Values estimated by a neural network for real and hypothetical materials (not simulated directly).

1. Pd2Pt9Zn (P4/mmm): ML-r2SCAN meta-GGA reflection dip wavelength λ_dip 458 nm